Rough figures, taken from calculations and perturbed at random

| formula | system | functional | remark | binding energy, neutral complex from neutral partners [eV] |
|---|---|---|---|---|
| baddeleyite-type HfO2 | N_i-N_i pair | approximate HSE06 | N_i can rearrange into a lower defect | 3.14 |